Values estimated by a neural network for materials that may not exist:

[ML-r2SCAN with HSE06 band edges] TiAl3/H-terminated diamond(110) Schottky junction (remark: this method failed a lab check): n-type barrier height = 4.91 eV
[ML-r2SCAN+rVV10] Sn0.82In0.15Hf0.03O1.93 glass (remark: a learned potential made the glass): formation energy per atom = -1.80 eV atom⁻¹
[ML-HSE06] monoclinic AgPb2Cl5 [C2/c]: estimated bandgap = 3.50 eV
[ML-r2SCAN+rVV10 with HSE06 band edges] BeO(11-20)/rhombohedral Ga2O3(01-12) heterojunction: VBO (film − the substrate) = -0.30 eV
[ML-r2SCAN+rVV10] ZnAl2Se4(100)/Ba2ZnO3(001) interface (remark: this method failed a lab check): separation work = 0.47 J/m^2
[ML-r2SCAN+rVV10] tetragonal Ge2TeO6 [I4/mmm]: estimated bandgap = 0.84 eV
[ML-r²SCAN] triclinic Na3La3Si2O10 [P1]: electronic dielectric constant = 3.30
[ML-r²SCAN] cubic InSn(221) slab [Pm-3m]: vacuum work function = 4.06 eV
[ML-r2SCAN with HSE06 band edges] tetragonal BaCdAsF [P4/nmm], Ba vacancy defect, in the growth that favours it most (remark: further charges may be stable): midgap formation energy = 1.48 eV
[ML-r²SCAN] cubic Fr2PdF6 [Fm-3m]: static ε_r = 4.74
[ML-r2SCAN+U] triclinic Cs8TaMo3O16 [P-1]: estimated bandgap = 1.11 eV
[ML-HSE06+SOC] In0.875Ga0.125As/In0.4375Al0.125Ga0.4375As on InP(001) (remark: this method failed a lab check): VBO (first layer − the second layer) = 0.16 eV